{"compound": "amorphous 59.1HfO2·20.7TiO2·16.6ZrO2·3.6Al2O3", "method": "ML-r2SCAN+rVV10", "remark": "a learned potential made the glass", "Young's modulus (Y) [GPa]": 144}
{"compound": "amorphous 75.8SiO2·19.9B2O3·4.3P2O5", "method": "ML-r²SCAN", "remark": "a learned potential made the glass", "DC dielectric constant": 3.71}
{"compound": "MgF2(100) (rutile structure) with a Tl(0001) overlayer", "method": "ML-r2SCAN+rVV10 with HSE06 band edges", "n-type SBH [eV]": 1.61}
{"compound": "Zr", "space_group": "P63/mmc, hexagonal", "system": "dilute limit of Mo doping", "method": "ML-r²SCAN", "heat of solution ΔH_sol from the pure element [eV]": 1.24}
{"compound": "amorphous 33.6La2O3·50.7HfO2·15.7Sc2O3", "method": "ML-r2SCAN+rVV10", "remark": "a learned potential made the glass", "per-atom formation energy [eV atom⁻¹]": -3.77}
{"compound": "junction between β-(InxGa1−x)2O3 (x = 0.25) and β-Ga2O3 (substrate: β-Al1.5Ga0.5O3(010))", "method": "an ML model of a dielectric-dependent hybrid+SOC", "remark": "this method failed a lab check", "valence band offset (first layer relative to the second layer) [eV]": 0.13}
{"compound": "Sc(BF4)3", "space_group": "P63/m, hexagonal", "system": "scandium interstitial, Δμ at the growth limit of lowest defect ΔHf", "method": "ML-r2SCAN with HSE06 band edges", "remark": "further charges may be stable", "formation energy with the Fermi level at midgap [eV]": -0.84}
{"compound": "amorphous W75B20Y5", "method": "ML-r²SCAN", "remark": "a learned potential made the glass", "material density [g cm⁻³]": 16.00}
{"compound": "Pnma YAlO3(001) on Fm-3m SrF2(110), fit 2", "method": "ML-r2SCAN+rVV10 with HSE06 band edges", "valence band offset (film relative to the substrate) [eV]": 3.23}
{"compound": "DyPdBi", "space_group": "F-43m", "system": "Zr on Bi's site", "method": "ML-HSE", "remark": "further charges may be stable; 4f levels left out", "transition level ε(1+/0) measured from the VBM [eV]": 0.01}
{"compound": "Cmcm InI(001) on P42/mmc PtS(100)", "method": "ML-r2SCAN+rVV10", "remark": "this method failed a lab check", "work of separation per unit area [J m⁻²]": 1.17}
{"compound": "amorphous SiO2/HfO2 with a mixed-oxide dipole layer (75% Ge, 25% Ca)", "method": "ML-r²SCAN", "remark": "a learned potential made the glass; this method failed a lab check; the HfO2 is largely crystalline", "ΔVth [V]": -0.295}